Surrogate-model predictions

Pd(111) bonded to TiAl-terminated antiperovskite-type Ti3AlC(001) by surrogate r2SCAN+rVV10 (remark: this method has passed no lab check, and failed one on pairs that react) → work of interfacial separation per unit area 4.46 J m-2
tetragonal Ta5Si3(110)/cubic ScSe(100) junction by surrogate r2SCAN+rVV10 → interface separation energy 2 J m-2
tetragonal CuAlS2(110)/perovskite NdRhO3(100) junction by surrogate r2SCAN+rVV10 → interface separation energy 1.74 J m-2
fcc Au(111)/tetragonal Y2BiO2(001) junction by surrogate r2SCAN+rVV10 → interface separation energy 3.05 J m-2
P63/m Nb3Te4(10-10) on Fm-3m MnS(100) by surrogate r2SCAN+rVV10 (remark: this method failed a lab check: work of separation) → interface separation energy 0.98 J m-2
L21 Co2FeAl(100)/cubic NaCl(100) junction by surrogate r2SCAN+rVV10 (remark: this method failed a lab check: work of separation) → interface separation energy 0.53 J m-2
tetragonal Ba2Nb5O9(001)/tetragonal PrOCl(001) junction by surrogate r2SCAN+rVV10 (remark: this method failed a lab check: work of separation) → interface separation energy 0.76 J m-2
orthorhombic AuSn4(001)/monoclinic NbAs2(10-1) junction by surrogate r2SCAN+rVV10 → interface separation energy 1.19 J m-2
Cu(111) bonded to anti-anatase-type Mo2N(101) by surrogate r2SCAN+rVV10 (remark: this method has passed no lab check, and failed one on pairs that react) → work of interfacial separation per unit area 2.81 J m-2
Cmcm NaAlF4(010) on Pna21 ZnGeN2(100) by surrogate r2SCAN+rVV10 → interface separation energy 0.5 J m-2
CsCl-type NdCd(100)/rock-salt NdS(100) junction by surrogate r2SCAN+rVV10 → interface separation energy 1.22 J m-2
tetragonal CoGa3(111)/fcc Ni(111) junction by surrogate r2SCAN+rVV10 → interface separation energy 3.33 J m-2
La(001) bonded to Ga2O3(11−20) (corundum type) by surrogate r2SCAN+rVV10 (remark: this method failed a lab check: a work of adhesion's change between two substrates) → work of interfacial separation per unit area 3.05 J m-2
P21/c As2Se3(010) on R-3m KDyS2(10-14) by surrogate r2SCAN+rVV10 → interface separation energy 0.36 J m-2
hexagonal Pd2Si(0001)/monoclinic NbTe2(20-1) junction by surrogate r2SCAN+rVV10 → interface separation energy 1.37 J m-2
Cmcm Sr3Sn2O7(100) on Pnnm In4Se3(010) by surrogate r2SCAN+rVV10 → interface separation energy 0.45 J m-2